Estimated by a model fitted to DFT

| Compound | Space group | Case | Theory | Result |
|---|---|---|---|---|
| monoclinic HfO2 | - | complex of Sn in place of one Hf atom and an extra, interstitial H atom | ML-predicted HSE06 | neutral binding energy 1.13 eV |
| cubic BAs | - | P on As's site next to Ti on B's site | estimated HSE06 | binding energy of the complex formed via P_As(0) + Ti_B(+1) → P_As–Ti_B(+1) 0.28 eV |
| WSe2 | P63/mmc | 0 state of Pt_i, bulk 2H | estimated HSE06 | migration barrier 1.23 eV |
| 3C-SiC | F-43m | Mn on Si's site next to interstitial O | surrogate HSE06 | binding energy for all-neutral constituents 0.86 eV |
| α-quartz SiO2 | P3221 | interstitial F atom as a nearest neighbour of the Li interstitial | estimated HSE06 | fixed-charge binding energy for F_i(0) + Li_i(+1) → F_i–Li_i(+1) 0.21 eV |
| CaF2 | - | Ta(Ca) diffusing via V(Ca) [+1], fluorite-type | ML-predicted HSE06 | migration barrier 2.67 eV |
| 2H-WS2 | - | Nb occupying one W site immediately neighbouring Mn substituting for W | estimated HSE06 | binding energy evaluated at mid-gap 0.06 eV |
| hexagonal La2O3 | - | complex of a Ga atom occupying a La site and a missing La atom | ML-estimated HSE06 | binding energy evaluated at mid-gap 0.29 eV |